Machine-learning estimates (not calculations).

ML-r²SCAN run on ordered Mg₀.₅Zn₀.₅SiO₃ (#15), Mg_Zn–Zn_Mg double antisite, charge: 0 finished: antisite pair formation energy (nearby sites) = 0.00 eV
ML-r²SCAN run on Zn₂Pt₃Te (#139), Pt_Zn–Zn_Pt double antisite, charge: 0 finished: antisite pair formation energy (nearby sites) = 1.20 eV
ML-r²SCAN run on NiFeZrSc (#99), Ni_Sc–Sc_Ni double antisite, charge: 0 finished: antisite pair formation energy (nearby sites) = 2.06 eV
ML-r²SCAN run on AlPd₆Ta (#194), Ta_Pd–Pd_Ta double antisite, charge: 0 finished: antisite pair formation energy (nearby sites) = 1.78 eV
ML-r²SCAN run on Ag₄Ga₂Zn₄CaGe₂ (#25), Ga_Zn–Zn_Ga double antisite, charge: 0 finished: antisite pair formation energy (nearby sites) = -0.11 eV
ML-r²SCAN+rVV10 run on Ti₃SiSn₂O₁₂ (#2), Ti_Sn–Sn_Ti double antisite, charge: 0 finished: antisite pair formation energy (nearby sites) = -0.24 eV
ML-r²SCAN run on In₃Hf₂Sc₃ (#63), Sc_In–In_Sc double antisite, charge: 0 finished: antisite pair formation energy (nearby sites) = 1.28 eV
ML-r²SCAN+rVV10 run on Ba2AlGaAg4Se8 (P-4m2), Ba and Al on each other's sites, charge: 0 finished: antisite pair formation energy (nearby sites) = 2.63 eV
ML-r²SCAN+rVV10 run on ordered SiPdSe₂.₂₅S₀.₇₅ (#12), S_Pd–Pd_S double antisite, charge: 0 finished: antisite pair formation energy (nearby sites) = 2.75 eV
ML-r²SCAN run on Pd₄S (tetrapalladium sulfide) (#114), Pd_S–S_Pd double antisite, charge: 0 finished: antisite pair formation energy (nearby sites) = 2.46 eV
ML-r²SCAN+rVV10 run on ZnNi₆Sb (#225), Sb_Ni–Ni_Sb double antisite, charge: 0 finished: antisite pair formation energy (nearby sites) = 1.85 eV
ML-r²SCAN run on InLi₄Zr (#216), In_Zr–Zr_In double antisite, charge: 0 finished: antisite pair formation energy (nearby sites) = 0.97 eV
ML-r²SCAN+U run on TiCrCuO₄ (#2), Ti_Cr–Cr_Ti double antisite, charge: 0 finished: antisite pair formation energy (nearby sites) = -0.02 eV
ML-r²SCAN+rVV10 run on AlIn₂As₃ (#9), In_Al–Al_In double antisite, charge: 0 finished: antisite pair formation energy (nearby sites) = -0.03 eV
ML-r²SCAN+rVV10 run on BiHo₃Cs₄Te₈ (#166), Bi_Ho–Ho_Bi double antisite, charge: 0 finished: antisite pair formation energy (nearby sites) = 0.00 eV
ML-r²SCAN run on In₄Ga₃AgBa₂ (#115), Ag_Ga–Ga_Ag double antisite, charge: 0 finished: antisite pair formation energy (nearby sites) = -0.11 eV